{"formula": "crystalline Sc deposited on ZrO2", "xc": "ML-r2SCAN", "remark": "a learned potential made the glass; this method failed a lab check", "effective work function [eV]": 3.49}